crystal, symmetry, case, functional, valence band maximum below the vacuum level [eV]
CsIn₃Sb₂Te₂, "P-4m2, no. 115", (210) surface, ML-r2SCAN+rVV10, 4.56
MoWSe3S3, P-1, (001) surface, ML-r²SCAN, 5.32